Machine-learning estimates, not calculations

With ML-HSE06, we obtain for the Fe_Hf-Si_Hf complex in ferroelectric orthorhombic HfO2 (remark: shallow levels aren't counted) a +1/0 level, VBM-referenced of 0.98 eV.